Neural-network predictions for possibly hypothetical materials

ML-RPBE predicts that the (210) surface of TiTaMnRh in P4mm has a DFT-RPBE adsorption energy E_ads of O of -2.3 eV.
ML-RPBE predicts that the (001) surface of Pb3Sb24AmTe20Se5S3 in Cm has a DFT-RPBE OH adsorption energy of 0.5 eV.
ML-r2SCAN predicts that the SnSi4Te4Se (10-17) surface in R3m, No. 160 has an E_ad of H using r²SCAN of 0.0 eV.
ML-BEEF-vdW, on RPBE's structures predicts that the (10-14) surface of SrErPt5 in R-3 has a H adsorption energy (BEEF-vdW) of -0.6 eV.
an ML model of the study of adsorption in HSE06 (starting from r²SCAN+rVV10's structures) gives the GaB (100) surface in Fm-3m, No. 225 an E_ads of CO (HSE06) of -0.4 eV.
ML-RPBE predicts that the Mn2Nb2B3C2 (001) surface in P21, No. 4 has a DFT-RPBE adsorption energy E_ads of H of -0.1 eV.
ML-RPBE predicts that the (21-1) surface of Ca2Pd2Sn in C2/c has a DFT-RPBE H2O adsorption energy of -0.6 eV.
ML-r2SCAN predicts that the Y3ScGa4O12 (111) surface in Ia-3, No. 206 has a r²SCAN adsorption energy of OH of 0.7 eV.
ML-BEEF-vdW, on RPBE's structures predicts that the (112) surface of ZrRu2P in I-4m2 has a H adsorption energy (BEEF-vdW) of -0.7 eV.
ML-r2SCAN gives the RhIrN (110) surface in F-43m, No. 216 an E_ad of S using r²SCAN of -2.1 eV.
an ML model of the study of adsorption in HSE06+D4 (starting from r²SCAN's structures) predicts that the (010) surface of Li5BeSc3Si3O12 in Pc has a ΔE_ads(H2O) at the HSE06-D4 level of -1.2 eV.
an ML model of the study of adsorption in HSE06+D4 (starting from r²SCAN's structures) gives the TbAgS2 (001) surface in P-421m, No. 113 a ΔE_ads(CO) at the HSE06-D4 level of -0.6 eV.
ML-r2SCAN predicts that the CaMg2O6 (001) surface in Cmcm, No. 63 has an E_ad of O using r²SCAN of 2.3 eV.
ML-RPBE gives the (010) surface of Ti3CSe in Cmcm a DFT-RPBE adsorption energy E_ads of O of -2.8 eV.
ML-RPBE predicts that the Ti35Hg10Ir2Ru3Rh25 (11-26) surface in R-3m, No. 166 has a DFT-RPBE adsorption energy E_ads of H of -0.6 eV.
an ML model of the study of adsorption in HSE06+D4 (starting from r²SCAN's structures) predicts that the (061) surface of Sc4GaO in Cmcm has a ΔE_ads(CO) at the HSE06-D4 level of -3.6 eV.
ML-RPBE predicts that the Tb2Pd2Ba (201) surface in P4/mbm, No. 127 has a DFT-RPBE CH3 adsorption energy of 0.4 eV.
an ML model of the study of adsorption in HSE06+D4 (starting from r²SCAN's structures) gives the PuTa4V2InOs2 (110) surface in Fm-3m, No. 225 a HSE06-D4 E_ad of H of -1.3 eV.
an ML model of the study of adsorption in HSE06 (starting from r²SCAN's structures) predicts that the ClCoAu (011) surface in Cmcm, No. 63 has a H adsorption energy (HSE06) of 0.0 eV.
an ML model of the study of adsorption in HSE06+D4 (starting from r²SCAN's structures) gives the In7Si2 (01-11) surface in P-3m1, No. 164 a ΔE_ads(OH) at the HSE06-D4 level of -0.3 eV.
an ML model of the study of adsorption in HSE06+D4 (starting from r²SCAN's structures) gives the (012) surface of Nb2BeSi in P21/m a HSE06-D4 E_ad of H of -1.4 eV.
an ML model of the study of adsorption in HSE06 (starting from r²SCAN+rVV10's structures) predicts that the NbW5Mo6 (105) surface in Immm, No. 71 has a S adsorption energy (HSE06) of -3.0 eV.
ML-r2SCAN predicts that the Sm6SnGeRh4Au (001) surface in I4mm, No. 107 has an E_ad of O using r²SCAN of -1.7 eV.
ML-RPBE predicts that the CdNi4P2 (001) surface in P42/mnm, No. 136 has a DFT-RPBE OH adsorption energy of -0.1 eV.
ML-BEEF-vdW, on RPBE's structures gives the (0001) surface of Fe3Al2Ge in P-3m1 a ΔE_CO* (BEEF-vdW) of -1.6 eV.
ML-r2SCAN predicts that the (111) surface of RuOs7 in Fm-3m has a r²SCAN adsorption energy of H2O of -0.7 eV.
ML-r2SCAN gives the CoNi3Si4 (11-1) surface in Pm, No. 6 an E_ad of O using r²SCAN of -0.9 eV.
ML-r2SCAN gives the (121) surface of Sc3Co2Ga2 in Immm an E_ad of N using r²SCAN of -2.0 eV.
an ML model of the study of adsorption in HSE06 (starting from r²SCAN's structures) gives the CdGa2O2 (100) surface in P21/c, No. 14 a Cl adsorption energy (HSE06) of -0.8 eV.
an ML model of the study of adsorption in HSE06+D4 (starting from r²SCAN+rVV10's structures) gives the Sr4SnAs4 (104) surface in P42/nmc, No. 137 a HSE06-D4 E_ad of O of -0.1 eV.
ML-r2SCAN predicts that the Pm3Ag2 (100) surface in P4/mmm, No. 123 has an E_ad of H using r²SCAN of -1.0 eV.
an ML model of the study of adsorption in HSE06 (starting from r²SCAN's structures) predicts that the Ti2Cd2B3 (0001) surface in P-3m1, No. 164 has an E_ads of OH (HSE06) of 0.4 eV.